Properties predicted by machine learning for materials that may not exist.

ML-r2SCAN and r2SCAN+rVV10 predicts that C10H9N3O2S (P-1) has a static relative permittivity of 4.3.

ML-r2SCAN gives BiLaO3 (Cm) a static relative permittivity of 16.

ML-r2SCAN gives Sr3(PO4)2 (R-3m) a static relative permittivity of 16.

ML-r2SCAN and r2SCAN+rVV10 predicts that AgZn2TaSe4 (P2_1/c) has a static relative permittivity of 10.

ML-r2SCAN predicts that Ta2O5 (tantalum(V) oxide) (P4_12_12) has a static relative permittivity of 31.

ML-r2SCAN predicts that LaScO3 (Pnma) has a static relative permittivity of 29.

ML-r2SCAN+U and HSE06 predicts that SrCrF5 (C2/c) has a static relative permittivity of 5.5.

ML-r2SCAN gives Li2YCu9Ge6O18 (P-1) a static relative permittivity of 10.

ML-r2SCAN and r2SCAN+rVV10 predicts that AgInGeTe4 (I-4) has a static relative permittivity of 14.

ML-r2SCAN+U and HSE06 gives NiMn2TeO6 (R3) a static relative permittivity of 13.

ML-r2SCAN and r2SCAN+rVV10 gives MoSeO (P-6m2) a static relative permittivity of 14.

ML-r2SCANh gives Ga2GeTe3 (R3m) a static relative permittivity of 16.

ML-r2SCAN and r2SCAN+rVV10 predicts that ordered ZnTe0.875Se0.125 (Pcc2) has a static relative permittivity of 10.

ML-r2SCAN gives RbLiO (P4/nmm) a static relative permittivity of 11.

ML-r2SCAN predicts that BiInO3 (bismuth indate) (R-3) has a static relative permittivity of 16.

ML-r2SCAN+U and HSE06 gives SrV3O8 (P-1) a static relative permittivity of 17.

ML-r2SCAN gives SrB4S2O4F2 (Ima2) a static relative permittivity of 5.8.

ML-r2SCAN predicts that Mg2Nb3As9S24O8 (I4mm) has a static relative permittivity of 8.

ML-PBE0 predicts that TlCdAlF6 (Imma) has a static relative permittivity of 13.

ML-r2SCAN+U and HSE06 predicts that Sr2CrO4 (P2_1/c) has a static relative permittivity of 15.

ML-r2SCAN+U, with HSE06's ε∞ gives Na10Fe3CuO11 (Pmmn) a static relative permittivity of 8.

ML-r2SCAN+U and HSE06 gives CuY4O8 (P21) a static relative permittivity of 16.

ML-r2SCAN and r2SCAN+rVV10 predicts that RbGdMnSe3 (Cmcm) has a static relative permittivity of 10.

ML-B3LYP gives VSb(SeO3)4 (P2_1/c) a static relative permittivity of 8.